Estimates for ideal, clean interfaces

Formula & Method & Remark & Work of separation [J/m^2] \\
\hline
Fm-3m ScSe(100) on P63/mmc MoS2(0001) & ML-predicted r²SCAN+rVV10 & this method failed a lab check: work of separation & 0.6 \\
film of cubic Pd(111) on cubic MgAu(111) & ML-predicted r²SCAN+rVV10 & - & 3 \\